Surrogate-model predictions

Calculations on a cubic HfB12(110)/cubic TmMg(110) junction with ML-predicted r2SCAN+rVV10 yield an ideal work of separation (W_sep) of 4.3 J/m².